Within ML-r2SCAN meta-GGA, tetragonal Bi4C3Ta10 in I4/mmm is found to have a reflectance (650 nm) of 52.7 %. Within ML-r2SCAN+rVV10, ZnGa2Te3Se in P1 is found to have a predicted band gap with spin-orbit coupling of 1.29 eV. monoclinic Cs2SnTe3 (cesium tin telluride) in P21/c was studied in ML-r2SCAN+rVV10, where its volume equals 46.3 Å³ per atom. monoclinic C3H5N5O3Zn in Cc was studied in ML-r2SCAN+rVV10 and r2SCAN, where its elastic constant (C33) equals 52 GPa.